Values estimated by a neural network for real and hypothetical materials (not calculations):

When Nb on Cr's site in Cr(SO3)F (space group P3) (in the growth that favours it most) is calculated with ML-r²SCAN with HSE06 band edges (remark: further charges may be stable), the formation energy with Fermi level in mid gap is 2.2 eV.

We ran ML-r²SCAN with HSE06 band edges on interstitial Li in BaMgF4 (space group Cmc21) (in the growth that favours it most) (remark: further charges may be stable) and found that its formation energy with Fermi level in mid gap is -1.8 eV.

When Al vacancy in AlOF (space group P21/c) (in the growth that favours it most) is calculated with ML-r²SCAN with HSE06 band edges (remark: further charges may be stable), the formation energy with Fermi level in mid gap is 3.5 eV.

We ran an ML model of the study of a defect (r²SCAN, against HSE06's band edges, with one trapped carrier's self-interaction removed) on a Ca dopant on a vanadium site in LaVO4 (lanthanum orthovanadate) (space group I4_1/amd) (remark: further charges may be stable) and found that its defect's formation energy in mid-gap, under the growth that favours it is 4.6 eV.